According to ML-r2SCAN, a neutral vacancy on the manganese sublattice in AlGd3MnS7 [P6_3, No. 173] (Mn-rich chemical potentials) has a formation energy E_f of 3.03 eV.